ML-r2SCAN predicts that Y2Sc2BiP [I4mm] has an interband ε2 (1 eV) of 20.4.